1. Pd [Fm-3m], dilute Mn solute: ML-DFT (r2SCAN) heat of solution from its element -1.64 eV
2. HfZr2Ir [I-42m], Ir and Zr on each other's sites, charge: 0: ML-DFT (r2SCAN) energy to exchange two nearby atoms 2.04 eV